Neural-network predictions

bilayer of Mg(OH)$_2$; ML-r²SCAN+rVV10 (remark: this method failed a lab check); work of adhesion (W$_{ad}$) 0.55 J m⁻²
bilayer MnPS4; ML-r²SCAN+rVV10 (remark: this method failed a lab check); work of adhesion (W$_{ad}$) 0.26 J m⁻²
bilayer of Nb$_2$CS$_2$; ML-r²SCAN+rVV10 (remark: this method failed a lab check); work of adhesion (W$_{ad}$) 0.38 J m⁻²
bilayer of PtTe; ML-r²SCAN+rVV10 (remark: this method failed a lab check); work of adhesion (W$_{ad}$) 0.71 J m⁻²